These calculated values have been blurred a little, so none is exact

| formula | space group | case | functional | remark | result |
|---|---|---|---|---|---|
| 4H-SiC | P63mc | interstitial C next to interstitial H | approximate HSE06 | - | position of the +1/0 level above the VBM 1.22 eV |
| GeO2 | P42/mnm | La migration by the interstitial mechanism, rutile, charge +3 | approximate HSE06 | r2SCAN's barrier changed by -0.31 eV from the smaller supercell to the larger, so it may not be converged in the cell's size; In r2SCAN a form with the displaced host atom further from the guest, or the host further rearranged, lies up to 0.1 eV below the lowest compact form | long-range migration barrier (in all three dimensions) 2.61 eV |